Estimates, from a fitted model

For each compound: ML-estimated band gap [electron volts]; ML-estimated Debye characteristic temperature [K]; ML-estimated maximum zone-centre phonon frequency [cm⁻¹]; ML-estimated room-temperature thermal conductivity [W m⁻¹ K⁻¹]
Sc0.8Y0.2N 1.32 780 590 10.0
Mg2SrP2 2.09 420 320 6.9
MoSe4 1.16 170 350 3.13
Zn3SmP3 0.59 350 330 3.22
Mn2IN3 2.14 260 1100 5.4
Ga3TlSe5 2.35 200 290 0.73
Sr1.5Ca4.5Al4B14O33 7.61 800 1300 5.5
MnCSNCl 3.79 240 1700 2.31
V3Ba5BrO12 3.51 310 910 1.57
Cu3PdMn3S7 0.98 270 370 2.45
Sr4Sb3O8Cl 3.41 280 710 1.39
MnP0.92Sb0.08F7 5.96 250 920 1.61
NbO0.89N0.9Br0.1 1.89 500 840 5.6
CuK2PO4 3.17 320 1100 1.44
Ca0.6Cd0.4S (No. 186) 3.28 300 310 2.10
CuI2 1.48 130 180 1.48
SrAg2GeSe4 1.38 180 270 0.51
Na0.5Cs0.5ScSe2 2.13 250 280 1.47
KBiS2O8 4.07 310 1200 1.50
Sr2PF 1.88 300 290 2.07
YCO3 5.61 490 1500 3.82
Cmc21 K0.04Li1.96GeO3 5.88 550 840 6.3
AgScCs2Cl6 4.58 190 320 0.53
ZnCsAgO2 2.73 190 600 1.12
In2Se1.77S1.23 1.90 190 330 1.48
Ge3O10PbY2 4.08 390 870 1.92
K2Mg3Be3Ge2S11 3.63 330 560 1.70
Cr4TlFeO8 1.76 460 710 3.74
MnCr2Se4 1.13 250 280 2.90
Rb2Si2Hg3S8 2.85 170 580 0.52
CdCu2GeSe0.29S3.71 1.92 290 390 1.79
Ho0.25Nd0.75VO4 3.52 400 890 5.7